Predictions of a model fitted to DFT for real and hypothetical materials (not first-principles results).

When Ca₃Ni₂Ga₇ (Cmmm, #65) is calculated with ML-DFT-r2SCAN, the states at the Fermi level is 0.415 per eV per atom. We ran ML-DFT-r2SCAN on Ga₆Co₂Al (Immm, #71) and found that its states at the Fermi level is 0.371 per eV per atom. We ran ML-r²SCAN+rVV10 on La6In2Ge6Pt3Rh3 (P63/m) and found that its states at the Fermi level is 0.568 per eV per atom. When ordered Ta₀.₅Nb₂.₅Ti₂ (P4/mmm, #123) is calculated with ML-DFT-r2SCAN, the states at the Fermi level is 1.30 per eV per atom. We ran ML-DFT-r2SCAN on PtRuPd₂ (Pmm2, #25) and found that its states at the Fermi level is 1.18 per eV per atom. When Ra₂Eu(ScO₃)₂ (C2/m, #12) is calculated with ML-DFT-r2SCAN, the states at the Fermi level is 0.105 per eV per atom. When BaY2Zr10ZnCu2 (Pmmm) is calculated with ML-DFT-r2SCAN, the states at the Fermi level is 0.93 per eV per atom. We ran ML-r²SCAN+rVV10 on SrMo3Te3 (P63/m) and found that its states at the Fermi level is 0.207 per eV per atom. When CaIr₂InNb (P4/nmm, #129) is calculated with ML-DFT-r2SCAN, the states at the Fermi level is 0.612 per eV per atom. We ran ML-DFT-r2SCAN on Rh6TlSb4 (P-6m2) and found that its states at the Fermi level is 0.433 per eV per atom. We ran ML-DFT-r2SCAN on Y₈ZrAl₆Fe (P3m1, #156) and found that its states at the Fermi level is 0.524 per eV per atom. When Li3Mn8O16 (C2/m) is calculated with ML-DFT-r2SCAN, the states at the Fermi level is 0.125 per eV per atom. We ran ML-DFT-r2SCAN on Sc₆Fe₁₆Ge₇ (Fm3̄m, #225) and found that its states at the Fermi level is 0.671 per eV per atom. We ran ML-DFT-r2SCAN on Mg₃Ir₃Cu₂B (P6̄2m, #189) and found that its states at the Fermi level is 0.350 per eV per atom. When Al₂Ga₂Co₃Si₂ (C2/m, #12) is calculated with ML-DFT-r2SCAN, the states at the Fermi level is 0.345 per eV per atom. When Hf₃Ru₃Ge₂Si (Pm, #6) is calculated with ML-DFT-r2SCAN, the states at the Fermi level is 0.378 per eV per atom.